Machine-learning estimates, not calculations

According to ML-estimated r2SCAN+rVV10, orthorhombic SrSn(010) grown on α-BiNbO4(110) (remark: this method failed a lab check: work of separation) has a separation work of 1.2 J/m2.

At the ML-estimated r2SCAN+rVV10 level, cubic Fe(100) grown on orthorhombic BaZnF4(110) (remark: this method failed a lab check: work of separation) shows a separation work of 1 J/m2.

At the ML-estimated r2SCAN+rVV10 level, cubic ScS(100) grown on cubic TaIr3(100) shows a separation work of 2.9 J/m2.

According to ML-estimated r2SCAN+rVV10, tetragonal TiAl3(001) grown on orthorhombic Sr2Sn(001) (remark: this method failed a lab check: work of separation) has a separation work of 1.5 J/m2.

At the ML-estimated r2SCAN+rVV10 level, hcp Tl(0001) grown on tetragonal Ca4As2O(001) (remark: this method failed a lab check: work of separation) shows a separation work of 0.7 J/m2.

According to ML-estimated r2SCAN+rVV10, tetragonal Bi2O2Se(101) grown on orthorhombic KO(110) has a separation work of 0.7 J/m2.

At the ML-estimated r2SCAN+rVV10 level, orthorhombic PtSi(011) grown on cubic YIr2(110) shows a separation work of 3.9 J/m2.

According to ML-estimated r2SCAN+rVV10, orthorhombic Y3Ge4(001) grown on α-Pt2Si(101) has a separation work of 2.5 J/m2.

At the ML-estimated r2SCAN+rVV10 level, Fm-3m Ni(111) on I4/mmm SnF4(001) (remark: this method failed a lab check: work of separation) shows a separation work of 0.5 J/m2.

At the ML-estimated r2SCAN+rVV10 level, P63/mmc Ta4AlC3(0001) on Pm-3m NiAl(111) shows a separation work of 4.5 J/m2.

At the ML-estimated r2SCAN+rVV10 level, Pnma NiSi(001) on Fm-3m ThP(100) shows a separation work of 2.1 J/m2.

At the ML-estimated r2SCAN+rVV10 level, Pnma NiGe(101) on F-43m GaAs(111)A (remark: this method failed a lab check: work of separation) shows a separation work of 1.7 J/m2.

According to ML-estimated r2SCAN+rVV10, cubic CdS(100) grown on tetragonal BaWO4(001) has a separation work of 0.7 J/m2.

At the ML-estimated r2SCAN+rVV10 level, cubic Nb3Sn(111) grown on hexagonal Ru7B3(0001) shows a separation work of 5.5 J/m2.

According to ML-estimated r2SCAN+rVV10, hexagonal ZrB2(0001) grown on cubic CoAl2O4(111) (remark: this method failed a lab check: work of separation) has a separation work of 2.5 J/m2.

According to ML-estimated r2SCAN+rVV10, hexagonal Tm(0001) grown on orthorhombic BaPd(010) has a separation work of 1.4 J/m2.

At the ML-estimated r2SCAN+rVV10 level, tetragonal PdHg(101) grown on trigonal Li2ZrF6(10-11) (remark: this method failed a lab check: work of separation) shows a separation work of 0.3 J/m2.

At the ML-estimated r2SCAN+rVV10 level, tetragonal MoO2(101) grown on hexagonal BaAgSb(0001) (remark: this method failed a lab check: work of separation) shows a separation work of 0.9 J/m2.

At the ML-estimated r2SCAN+rVV10 level, cubic BaZrO3(100) grown on cubic Ag3PO4(100) shows a separation work of 1.6 J/m2.

At the ML-estimated r2SCAN+rVV10 level, tetragonal MoSi2(110) grown on orthorhombic BiTi8O7(010) shows a separation work of 2.2 J/m2.

According to ML-estimated r2SCAN+rVV10, cubic ZnFe2O4(100) grown on spinel ZnRh2O4(100) has a separation work of 5.3 J/m2.

According to ML-estimated r2SCAN+rVV10, orthorhombic FeAl6(111) grown on cubic Mo3Si(100) has a separation work of 4.3 J/m2.

At the ML-estimated r2SCAN+rVV10 level, cubic YMg(100) grown on monoclinic Cu2SiS3(010) (remark: this method failed a lab check: work of separation) shows a separation work of 2.9 J/m2.

According to ML-estimated r2SCAN+rVV10, orthorhombic KO(110) grown on monoclinic Nb2O5(001) has a separation work of 1.4 J/m2.

At the ML-estimated r2SCAN+rVV10 level, tetragonal Hf2Si(001) grown on tetragonal BaHfN2(001) (remark: this method failed a lab check: work of separation) shows a separation work of 0.9 J/m2.

According to ML-estimated r2SCAN+rVV10, cubic ScPd3(100) grown on cubic AuZn(110) has a separation work of 3 J/m2.

According to ML-estimated r2SCAN+rVV10, Cmc21 WP2(111) on Fm-3m NiSi2(111) has a separation work of 2.1 J/m2.

At the ML-estimated r2SCAN+rVV10 level, P-6m2 WC(10-11) on Fm-3m ErAs(100) shows a separation work of 2.3 J/m2.

At the ML-estimated r2SCAN+rVV10 level, I4/mmm Sr4As2O(001) on P42/nmc HfO2(001) shows a separation work of 1.2 J/m2.

At the ML-estimated r2SCAN+rVV10 level, monoclinic Ni3Sn4(100) grown on hexagonal WC(10-10) shows a separation work of 3.3 J/m2.

At the ML-estimated r2SCAN+rVV10 level, cubic V3Ge(110) grown on cubic Ge(110) (remark: this method failed a lab check: work of separation) shows a separation work of 4.2 J/m2.

According to ML-estimated r2SCAN+rVV10, orthorhombic Ag2BaSnS4(010) grown on tetragonal TlInSe2(100) has a separation work of 0.7 J/m2.